ML estimates for possibly hypothetical materials

D03 Fe3Al(111) on monoclinic YTaO4(010) by ML-r²SCAN+rVV10 with HSE06 band edges (remark: this method failed a lab check) → electron barrier 0.81 eV